Crystal	Space group	Method	Result
Al2Ca3Se4S2	P422	ML-PBE0	electronic permittivity 4.9
Hf2TeS6	C2/m	ML-r2SCAN	electronic permittivity by r2SCAN 9
Ca3O2F2	P2_1/c	ML-HSE06	electronic permittivity 2.7
Na3GeTe3	C2/c	ML-r2SCAN	electronic permittivity by r2SCAN 6.0
yttrium scandate (YScO3)	P6_3cm	ML-HSE06	electronic permittivity 3.7
GaMnRbPH2O7	P2_1/m	ML-r2SCAN	electronic permittivity 3.0
lanthanum orthotellurate (La2TeO6)	P2_1	ML-r2SCAN	electronic permittivity 3.8
C7H17Cl3NOTa	P-1	ML-r²SCAN and r²SCAN+rVV10	electronic permittivity 2.7